Q: What does ML-r²SCAN+rVV10 give for amorphous La67Zr33 oxide (remark: a learned potential made the glass)?
A: The Young's modulus is 93 GPa.

Q: What does ML-r²SCAN+rVV10 give for amorphous Mo27Hf73 (remark: a learned potential made the glass)?
A: The Young's modulus is 97 GPa.

Q: What does ML-r²SCAN+rVV10 give for Ba₀.₇Si₀.₂₄Zr₀.₀₆O₁.₃ glass (remark: a learned potential made the glass)?
A: The Young's modulus is 47.3 GPa.

Q: What does ML-r²SCAN+rVV10 give for amorphous Sn74Mg21Zn5 oxide (remark: a learned potential made the glass)?
A: The Young's modulus is 128 GPa.

Q: What does ML-r²SCAN+rVV10 give for As₀.₀₆P₀.₁₁Se₀.₈₃ glass (remark: a learned potential made the glass)?
A: The Young's modulus is 12.8 GPa.

Q: What does ML-r²SCAN+rVV10 give for amorphous Sn46Mg29W25 oxide (remark: a learned potential made the glass)?
A: The Young's modulus is 97 GPa.

Task: estimate the ML-r²SCAN+rVV10 result for Si₀.₆₄Zr₀.₃₆O₂ glass (remark: a learned potential made the glass).
Answer: Young's modulus 75 GPa

Q: What does ML-r²SCAN+rVV10 give for SiYAlOxNy glass (Si:Y:Al = 55:28:17, O:N = 82:18) (remark: a learned potential made the glass)?
A: The Young's modulus is 111 GPa.

Task: estimate the ML-r²SCAN+rVV10 result for Cu₀.₀₅N₀.₈₇H₀.₀₈ glass (ρ = 2.377 g/cm³) (remark: a learned potential made the glass).
Answer: Young's modulus 133 GPa

Task: estimate the ML-r²SCAN+rVV10 result for Ba₀.₃₉Ta₀.₃₄Ti₀.₁₅Te₀.₁₂O₁.₇₈ glass (remark: a learned potential made the glass).
Answer: Young's modulus 55 GPa

Q: What does ML-r²SCAN+rVV10 give for amorphous C75Zn25 oxide (remark: a learned potential made the glass)?
A: The Young's modulus is 44.6 GPa.

Task: estimate the ML-r²SCAN+rVV10 result for Al₀.₇₆Si₀.₁₃Ca₀.₁₁O₁.₅₁ glass (remark: a learned potential made the glass).
Answer: Young's modulus 125 GPa

Task: estimate the ML-r²SCAN+rVV10 result for amorphous In50Zn26Sn13Ga11 oxide (remark: a learned potential made the glass).
Answer: Young's modulus 109 GPa

Q: What does ML-r²SCAN+rVV10 give for Si₀.₈₃Al₀.₀₉Zr₀.₀₈O₁.₉₅₅ glass (remark: a learned potential made the glass)?
A: The Young's modulus is 69 GPa.

Task: estimate the ML-r²SCAN+rVV10 result for W₀.₂₉Ge₀.₂₂Se₀.₄₉ glass (remark: a learned potential made the glass).
Answer: Young's modulus 48.8 GPa

Q: What does ML-r²SCAN+rVV10 give for B₀.₇₄Hf₀.₁₅Nb₀.₁₁O₁.₆₈₅ glass (remark: a learned potential made the glass)?
A: The Young's modulus is 50.4 GPa.

Q: What does ML-r²SCAN+rVV10 give for Si–C glass (54 at.% Si and 46 at.% C, ρ = 1.716 g/cm³) (remark: a learned potential made the glass)?
A: The Young's modulus is 90 GPa.

Task: estimate the ML-r²SCAN+rVV10 result for Ge₀.₂₄Te₀.₁₄S₀.₆₂ glass (remark: a learned potential made the glass).
Answer: Young's modulus 14.6 GPa

Task: estimate the ML-r²SCAN+rVV10 result for Ta₀.₁₅As₀.₁₈Te₀.₁₂Se₀.₅₅ glass (remark: a learned potential made the glass).
Answer: Young's modulus 21.6 GPa

Q: What does ML-r²SCAN+rVV10 give for As₀.₁₂Sb₀.₅₉Se₀.₂₉ glass (remark: a learned potential made the glass)?
A: The Young's modulus is 27.7 GPa.

Q: What does ML-r²SCAN+rVV10 give for Ge₀.₄Te₀.₃₃Se₀.₁₁S₀.₁₆ glass (remark: a learned potential made the glass)?
A: The Young's modulus is 23.9 GPa.

Task: estimate the ML-r²SCAN+rVV10 result for Ti₀.₄₂Bi₀.₃₁La₀.₂₇O₁.₇₁ glass (remark: a learned potential made the glass).
Answer: Young's modulus 77 GPa

Task: estimate the ML-r²SCAN+rVV10 result for amorphous Fe84W16 at 2.911 g/cm³ (remark: a learned potential made the glass).
Answer: Young's modulus 265 GPa

Task: estimate the ML-r²SCAN+rVV10 result for In₀.₀₉Te₀.₉₁ glass (remark: a learned potential made the glass).
Answer: Young's modulus 20.2 GPa

Q: What does ML-r²SCAN give for glassy Ti₀.₆₃Zr₀.₂B₀.₁₇ (remark: a learned potential made the glass; the modulus is about 15% above a fully relaxed glass's)?
A: The Young's modulus is 103 GPa.

Task: estimate the ML-r²SCAN+rVV10 result for Si₀.₃₄Sn₀.₃₂Zn₀.₂Ga₀.₁₄O₁.₇₃ glass (remark: a learned potential made the glass).
Answer: Young's modulus 92 GPa

Q: What does ML-r²SCAN+rVV10 give for amorphous B69Si31 at 1.996 g/cm³ (remark: a learned potential made the glass)?
A: The Young's modulus is 143 GPa.

Task: estimate the ML-r²SCAN+rVV10 result for amorphous Si81Mg17La2 oxide (remark: a learned potential made the glass).
Answer: Young's modulus 72 GPa

Q: What does ML-r²SCAN+rVV10 give for amorphous C96Zr4 at 2.168 g/cm³ (remark: a learned potential made the glass)?
A: The Young's modulus is 248 GPa.

Q: What does ML-r²SCAN+rVV10 give for amorphous Zr61B16Hf15Sc8 oxynitride with 45% N (remark: a learned potential made the glass)?
A: The Young's modulus is 143 GPa.

Task: estimate the ML-r²SCAN+rVV10 result for As₀.₀₄Te₀.₇₆Se₀.₂ glass (remark: a learned potential made the glass).
Answer: Young's modulus 18.0 GPa

Task: estimate the ML-r²SCAN+rVV10 result for Ge₀.₃₉As₀.₂S₀.₄₁ glass (remark: a learned potential made the glass).
Answer: Young's modulus 33.8 GPa